Surrogate-model predictions

When P on O's site next to a vacancy of O in monoclinic HfO2 (space group P21/c) is calculated with ML-predicted HSE06 (remark: shallow levels aren't counted), the (+5/+3) transition level above the valence band is 1.82 eV. When Fe<sub>Al</sub>-v<sub>Al</sub> in α-alumina is calculated with ML-estimated HSE06 (remark: shallow levels aren't counted), the (0/−1) acceptor level above the valence band is 1.28 eV. When the S–vacancy pair moving on the Si sublattice in SiC (silicon carbide) (space group F-43m) (3C, charge state -2) is calculated with ML-predicted HSE06, the migration barrier is 4.68 eV. When Ba<sub>Zr</sub>-W<sub>Zr</sub> in baddeleyite (zirconia) is calculated with surrogate HSE06 (remark: shallow levels aren't counted), the (+3/+2) triple donor level above the valence band is 0.27 eV. We ran estimated HSE06 on Ge on Si's site next to interstitial Cr in alpha-quartz SiO2 (space group P3221) and found that its complex binding energy for Fermi level at the valence band maximum (> 0 is attractive) is 0.11 eV. We ran estimated HSE06 on Nb<sub>Ga</sub>-Y<sub>Ga</sub> in wurtzite gallium nitride (space group P6<sub>3</sub>mc) and found that its complex binding energy for (Nb<sub>Ga</sub>–Y<sub>Ga</sub>) (q = +1) from Nb<sub>Ga</sub> (q = +1) + Y<sub>Ga</sub> (q = 0) (> 0 is attractive) is 0.23 eV.